Rough figures, taken from calculations and perturbed at random.

As for Ge/AlAsP (P content 6.25%), (110) orientation, at the in-plane lattice constant of GaAs (remark: this method failed a lab check: barrier for electrons), the band offset CBM(AlAs0.9375P0.0625) − CBM(Ge) with approximate HSE06 + SOC comes out at about -0.04 eV.
With the approximate DFT-HSE06 functional, the association energy for p-type limit, EF = Ev (energy cost of separating the pair) for an interstitial hydrogen atom paired with fluorine substituting for oxygen in zircon (ZrSiO4) works out to about -0.38 eV.
If you need the association energy for neutral defects (energy cost of separating the pair) for germanium substituting for gallium paired with aluminum substituting for gallium in β-Ga2O3, approximate DFT-HSE06 gives 0.28 eV.
Note that the approximate DFT-HSE06 three-dimensional migration energy for vacancy-mediated magnesium diffusion on the boron sublattice in zinc-blende BN (No. 216, q=-4) (remark: The guest and the vacancy have formal charges of one sign, so they may repel, and be kept together only by the definition) is 3.0 eV.
For tin substituting for hafnium paired with scandium substituting for hafnium in monoclinic HfO2 (No. 14), approximate DFT-r2SCAN gives the lowest energy found at a separation of 4.54 Å relative to the nearest-neighbor pair (charge state -1) as 0.22 eV.
The approximate HSE06 (Ansatz, on a learned potential's structure, coarse mesh) prediction for the GB segregation energy E_seg per defect of a Σ19(331) grain boundary in Rh with substitutional F at the loose site is about -3.29 eV.
For In2Se3-oct on PtTe2 (remark: unreliable, as it has next to no gap; this method failed a lab check: barrier for holes), we find the approximate r²SCAN+rVV10 with HSE06 band edges band offset VBM(PtTe2) − VBM(In2Se3-oct) to be about 2.00 eV.
Modelling As migration by the vacancy mechanism in ZnTe (F-43m, zinc-blende, on Te's site, paired with a vacancy of Te, charge +1) with approximate DFT-r2SCAN, one finds that the highest transition-state energy among solute hops is 2.2 eV.
For migration of the argon interstitial in tetragonal SnO (No. 129, q=0) (remark: The lowest form's or the saddle's largest moves, in the smaller cell and then in HSE06, add up to over 0.8 Å, so HSE06's value is less sure), the approximate DFT-r2SCAN 3D migration energy Em (upper bound) is about 1.34 eV.
According to approximate r²SCAN+rVV10, the unrelaxed work of adhesion for a WSi2(110) contact to single-layer BiOCl (remark: the sheet didn't stay whole) equals 0.88 J m-2.
Next is calcium substituting for gallium paired with carbon substituting for oxygen in monoclinic Ga2O3 (remark: the host may rearrange around C_O–Ca_Ga(+3); C_O–Ca_Ga(+3) may not be converged), where approximate DFT-r2SCAN puts the association energy for C_O^•••• + Ca_Ga′ ⇌ (C_O-Ca_Ga)^••• (energy cost of separating the pair) at about 1.54 eV.
